Estimates from a network trained on simulations for known or invented materials (not calculations)

TiMoB3 (Cmcm, orthorhombic)
functional: ML-r²SCAN
Fermi velocity vF (rms): 5.1 ×10⁵ m/s

K2BeTe2 (Ibam, orthorhombic)
functional: ML-r2SCAN+rVV10
E_coh (SOC): 3.0 eV/atom

MnTi2SnO6 (Cmcm, orthorhombic)
functional: ML-r2SCAN+U
predicted band gap volume deformation potential: 2.8 eV

Sc2Co11Si6Ge4 (P4/mmm, tetragonal)
functional: ML-r²SCAN
D(EF): 0.35 per eV per atom